Surrogate-model predictions for possibly hypothetical materials (not simulated directly):

According to ML-r2SCAN, OsMn2Al5 (space group I4/mmm) has an elastic constant (C66) of 123.7 GPa.

At the ML-r2SCAN level, Lu3InO6 (space group Cmc21) shows an electron polaron binding of 109 meV.

At the ML-r2SCAN + SOC level, Mg2AlVO6 (space group R3) shows a r2SCAN gap with the coupling of 2.31 eV.

At the ML-r2SCAN level, Rh4ZnAs3 (space group Pm) shows a resistivity times mean free path along best axis of 14.5 ×10⁻¹⁶ Ω m².